Estimates, from a fitted model

Columns: ML-estimated melting temperature [K]; ML-estimated Debye temperature [K]; ML-estimated incompressibility [GPa]; ML-estimated room-temperature thermal conductivity [W/(cm K)]; ML-estimated formation enthalpy [eV/atom]
NdDyO3 (Pnma), 2463 406 150 0.0212 -3.81
OBr, 270 139 8.9 0.0215 -0.07
Dy$_2$Ga, 1463 231 61 0.0486 -0.56
Dy$_2$O$_5$Si, 2244 427 112 0.0328 -3.71
LaN$_2$, 1699 391 123 0.101 -1.05
As$_2$Rh$_3$SSe, 1263 290 126 0.051 -0.52
MnAgSb (F-43m), 1013 193 54 0.0178 -0.07
MnSn, 1144 295 62 0.085 -0.09
SmCu6Sn6, 999 277 89 0.252 -0.21
AsNi$_2$, 1278 298 165 0.137 -0.29
Li$_3$O$_{15}$Re$_3$Yb$_2$, 1309 331 77 0.0275 -2.41
Au$_2$Li$_5$, 843 217 39.8 0.60 -0.36
Si4As4P2WO9, 1203 341 39.0 0.054 -1.83
BrPt, 778 128 29.7 0.094 -0.21
Mg2In, 733 230 42.0 0.59 -0.13
CoMn$_2$ (I4/mmm), 1549 438 129 0.189 -0.12